Surrogate-model predictions

formula, system, theory, remark, result
baddeleyite-type HfO2, S atom occupying an O lattice site adjacent to Na in an interstitial position, ML-predicted HSE06, shallow levels aren't counted, E(+/3+) - E_VBM 1.84 eV
β-Si3N4, As atom occupying a N lattice site adjacent to vanadium in an interstitial position, ML-predicted HSE06, -, "association energy ((As_N–vanadium_i)[+] formed from As_N[0] + vanadium_i[+], > 0 is attractive) 0.72 eV"